Estimates, from a fitted model

ML-estimated lattice constant a [angstroms]
LaIr3Ge7 (R-3c, no. 167): 8.47
Nd2Pd2Sn (P4/mbm): 7.82
Ti0.3V0.7S (P63/mmc): 3.642
Ce2Pt2Cd0.97Sn0.03 (P4/mbm, no. 127): 8.28
Sm0.08Tb0.92VO4 (I41/amd, no. 141): 7.29
Bi4Ge1.38Si1.62O12 (I-43d, no. 220): 10.48
Sn0.95In0.04Ga0.04S0.6Te0.4 (Fm-3m, no. 225): 7.82
Fe1.83V0.874Sb0.046Al1.25 (Fm-3m): 5.688
Ca3Cu2(IO2)2 (I4/mmm, no. 139): 3.994
Eu2SnCl2O3 (I4/m): 6.029
Nb5Ni3 (I4/mcm, no. 140): 6.42
HfSeO (P213, no. 198): 5.476
LaPr3B4O12 (R32, no. 155): 9.41
Si2CuRh2 (I4/mmm, no. 139): 4.338
Ce5Te3I (P63/mcm): 8.40
Sn3Sb5 (I4/mcm): 7.84
Zr0.32Cd0.68O2 (P42/nmc, no. 137): 4.960
Ge2LuRu3 (P6/mmm, no. 191): 5.952
Zr2Co2Sn (P4/mbm, no. 127): 6.74
Lu12Fe2.2Pb2.8 (I4/mmm, no. 139): 9.40
Tl1.96Zn0.04CdSiTe4 (I-42m, no. 121): 8.51
Co0.06Re0.94 (P63/mmc, no. 194): 3.185
K6PdFe24S26O (Pm-3m, no. 221): 8.72
Ho2MgTe4 (Fd-3m): 12.36
Ga2Se4Sr (I4/mcm, no. 140): 7.99
Li6Cs2TeSeO10 (R3): 8.93
GdPt4Si (P6/mmm): 5.350
Ta5Si2.48Ru0.52 (P63/mcm, no. 193): 7.22
Rb6Ba4Cu12S13 (Im-3): 6.113
La4ZrAs (F-43m, no. 216): 11.02
V6Zn7Br2O18 (R-3, no. 148): 9.57
La0.09Nd1.91Hf2O7 (Fd-3m, no. 227): 11.05